# Properties predicted by machine learning for known or invented materials (not simulated directly)

We ran ML-r2SCAN on Sr2SiO4 (R-3) and found that its highest polar longitudinal frequency is 990 cm-1.
We ran ML-r2SCAN on La2ZnIn2Se7 (I213) and found that its highest polar longitudinal frequency is 246 cm-1.
When NaP5 (Pna21) is calculated with ML-r2SCAN, the highest polar longitudinal frequency is 490 cm-1.
We ran ML-r2SCAN on Ca2Si2As3P (C2) and found that its highest polar longitudinal frequency is 474 cm-1.
When SrCdP2O7 (P21/c) is calculated with ML-r2SCAN, the highest polar longitudinal frequency is 1206 cm-1.
We ran ML-r2SCAN+rVV10 and r2SCAN on Rb2SnTe3 (Cmce) and found that its highest polar longitudinal frequency is 203 cm-1.
When NaF (P63mc) is calculated with ML-r2SCAN and r2SCAN+rVV10, the highest polar longitudinal frequency is 431 cm-1.
When C11H10Br2O3 (P21) is calculated with ML-r2SCAN, the highest polar longitudinal frequency is 3368 cm-1.
When BaZnS2 (Pnma) is calculated with ML-r2SCAN and r2SCAN+rVV10, the highest polar longitudinal frequency is 378 cm-1.
When ZnGeAsP (P-4m2) is calculated with ML-r2SCAN, the highest polar longitudinal frequency is 377 cm-1.
We ran ML-r2SCAN+rVV10 and r2SCAN on CsGdCdSe3 (Cmcm) and found that its highest polar longitudinal frequency is 214 cm-1.
We ran ML-r2SCAN on Na5PuO6 (C2/m) and found that its highest polar longitudinal frequency is 680 cm-1.
We ran ML-r2SCAN+U and HSE06 on AlWO(VO4)2 (P4/ncc) and found that its highest polar longitudinal frequency is 1092 cm-1.
We ran ML-r2SCAN and HSE06 on YMnInS3 (Pnma) and found that its highest polar longitudinal frequency is 349 cm-1.
When Sr2(OH)2BrCl (P3m1) is calculated with ML-r2SCAN+rVV10 and r2SCAN, the highest polar longitudinal frequency is 3768 cm-1.
When Li6MnO4 (P42/nmc) is calculated with ML-r2SCAN+U and HSE06, the highest polar longitudinal frequency is 749 cm-1.
We ran ML-r2SCAN on Y2Ag3BiSe6 (P212121) and found that its highest polar longitudinal frequency is 209 cm-1.
When Ca2(PO4)Cl (Pbcm) is calculated with ML-r2SCAN, the highest polar longitudinal frequency is 1145 cm-1.
We ran ML-r2SCAN+U and HSE06 on SrMo3O7 (Pnma) and found that its highest polar longitudinal frequency is 810 cm-1.
When Na2CoMoO4 (Pc) is calculated with ML-r2SCAN+U and HSE06, the highest polar longitudinal frequency is 738 cm-1.
When K3NaTa4O12 (R3m) is calculated with ML-r2SCAN, the highest polar longitudinal frequency is 871 cm-1.
When Sr2InF7 (P21/c) is calculated with ML-r2SCAN, the highest polar longitudinal frequency is 483 cm-1.
We ran ML-r2SCAN+rVV10 and r2SCAN on MgCaTeSe (R3m) and found that its highest polar longitudinal frequency is 286 cm-1.
We ran ML-r2SCAN+rVV10 and r2SCAN on In2SiSeO3 (Immm) and found that its highest polar longitudinal frequency is 966 cm-1.